Output of a DFT surrogate:

1. Ca3ReO6 (calcium rhenium oxide) (P21/c), Re interstitial (Re_i): ML-HSE06 (remark: further charges may be stable) (+1/0) defect level above the top of the valence band 1.14 eV
2. Si3N2P2 (P-4m2), temperature: 300: ML-r²SCAN+D4 isotope-pure κph at T = 300 K, averaged over directions (BTE, r2SCAN) 144 W/m·K